Machine-learning estimates, not calculations

Task: estimate the estimated r²SCAN+rVV10 result for a film of NiS(11-20) on TaN(11-20) [P-62m].
Answer: work per unit area to separate the interface into two free surfaces 0.83 J/m^2

Q: What does estimated r²SCAN+rVV10 give for a film of LiTl(111) on Ti2InN(0001)?
A: The work per unit area to separate the interface into two free surfaces is 2.68 J/m^2.

Q: What does estimated r²SCAN+rVV10 give for a film of BaPdS2(010) on CaGeN2(100)?
A: The work per unit area to separate the interface into two free surfaces is 1.19 J/m^2.

Q: What does estimated r²SCAN+rVV10 give for a film of Y5Si3(10-10) on Hf2Ge(101)?
A: The work per unit area to separate the interface into two free surfaces is 2.98 J/m^2.

Q: What does estimated r²SCAN+rVV10 give for a film of NbIr3(110) on Ni2Ge(100)?
A: The work per unit area to separate the interface into two free surfaces is 4.61 J/m^2.

Task: estimate the estimated r²SCAN+rVV10 result for a film of Pd2Si(11-21) on RuB2(001).
Answer: work per unit area to separate the interface into two free surfaces 3.53 J/m^2

Task: estimate the estimated r²SCAN+rVV10 result for a film of AlInP2(112) [zincblende (110)] on orthorhombic CsPbBr3(010).
Answer: work per unit area to separate the interface into two free surfaces 0.65 J/m^2

Q: What does estimated r²SCAN+rVV10 give for a film of SrGa4(103) on Ru(0001)?
A: The work per unit area to separate the interface into two free surfaces is 2.95 J/m^2.